crystal  space group  method  electron band mass [m_e]
NaZn2ReN4  Imm2  ML-r2SCAN  1.2
Zn2GaCr3Te8  R-3m  ML-r2SCAN  0.3
Ac3BiO6  P21/m  ML-r2SCAN  1.7
Ge8H11Cl2CuN2  P-1  ML-r2SCAN+rVV10  1.0
Rb3AlAs2  Pmmn  ML-r2SCAN+rVV10  0.20
TlPaCl5  C2/c  ML-r2SCAN+rVV10  18
Ga5Sb3O12  Ia-3d  ML-r2SCAN  2.0
Sn3O5  Immm  ML-r2SCAN+rVV10  0.4